| compound | symmetry | system | theory | remark | result |
|---|---|---|---|---|---|
| YTaO$_4$ (010) with a Zn (0001) overlayer | - | - | ML-r2SCAN+rVV10 | this method failed a lab check | separation work 0.4 J/m^2 |
| In$_{0.0625}$Al$_{0.6875}$Ga$_{0.25}$As$_{0.75}$Sb$_{0.25}$/InAlSb (In content 6.25%) interface on GaSb(001) | - | - | ML-HSE06 + SOC | this method failed a lab check | CBM of In$_{0.0625}$Al$_{0.9375}$Sb relative to In$_{0.0625}$Al$_{0.6875}$Ga$_{0.25}$As$_{0.75}$Sb$_{0.25}$ 0.5 eV |
| HgMgTe (Hg content 43.75%)/CdTe interface on Zn$_{0.125}$Cd$_{0.875}$Se(001) | - | - | ML-HSE06 + SOC | this method failed a lab check | VBM of Hg$_{0.4375}$Mg$_{0.5625}$Te relative to CdTe -0.2 eV |
| Rh$_2$Y$_3$Sb$_3$ | #139 | single Rh ↔ Sb site swap, charge: 0 | ML-DFT-r2SCAN | - | swap energy ΔE$_{swap}$ for two nearby atoms 2.8 eV |
| Ca$_2$GeO$_4$ (010) contacted by NbGa$_3$ (001) | - | - | ML-r2SCAN+rVV10 with HSE06 band edges | this method failed a lab check | electron barrier height 1.0 eV |
| Pd$_2$Sc$_3$Ge$_4$ | #12 | - | ML-DFT-r2SCAN | - | shear modulus of elasticity 48 GPa |
| GaAs/In0.6875Al0.3125As0.125P0.875 on InP(001) | - | - | ML-HSE06 + SOC | this method failed a lab check | VBM of GaAs relative to In$_{0.6875}$Al$_{0.3125}$As$_{0.125}$P$_{0.875}$ 0.6 eV |
| amorphous Al$_{13}$Se$_{62}$S$_{25}$ (at.%) | - | - | ML-r2SCAN+D3 | a learned potential made the glass | energy of formation -0.2 eV/atom |